1. Ba2LaTaO6 (Pc, #7): ML-DFT-r2SCAN (remark: without LO-TO splitting) top zone-centre optical mode 765 cm^-1
2. K3Zn(NO3)Cl4 (Pnma, #62): ML-DFT-r2SCAN (remark: without LO-TO splitting) top zone-centre optical mode 1594 cm^-1
3. BiGaSn2O8 (P21/m, #11): ML-r²SCAN+U (remark: without LO-TO splitting) top zone-centre optical mode 751 cm^-1
4. KY5Se8 (C2/m, #12): ML-DFT-r2SCAN (remark: without LO-TO splitting) top zone-centre optical mode 231 cm^-1
5. SbTeI (antimony telluroiodide) (R3m, #160): ML-HSE06+D3 (remark: without LO-TO splitting) top zone-centre optical mode 181 cm^-1
6. MoS3 (molybdenum trisulphide) (Ama2, #40): ML-DFT-r2SCAN (remark: without LO-TO splitting) top zone-centre optical mode 522 cm^-1
7. Sr2LaPaO6 (P21/c, #14): ML-r²SCANh (remark: without LO-TO splitting) top zone-centre optical mode 687 cm^-1
8. Sr2YUO6 (P21/c, #14): ML-r²SCAN+U (remark: without LO-TO splitting) top zone-centre optical mode 711 cm^-1
9. EuZnAsNF4 (P-1, #2): ML-DFT-r2SCAN (remark: without LO-TO splitting) top zone-centre optical mode 934 cm^-1
10. La6GeSb5 (C2/m): ML-r²SCAN+rVV10 (remark: without LO-TO splitting) top zone-centre optical mode 150 cm^-1
11. ZnAg2(CN)4 (C2/c): ML-DFT-r2SCAN (remark: without LO-TO splitting) top zone-centre optical mode 2305 cm^-1
12. MgV16Cu4Sn3O48 (P21, #4): ML-r²SCAN+U (remark: without LO-TO splitting) top zone-centre optical mode 1008 cm^-1